At the ML-r2SCAN shifted to the HSE06 gap level, Ru3Ba2Se10 in P-1, no. 2 shows a predicted onset above band gap of 0.15 eV. According to ML-r2SCAN+rVV10 shifted to the HSE06 gap, C9H10N2ONa in P21 has a predicted onset above band gap of 0.05 eV.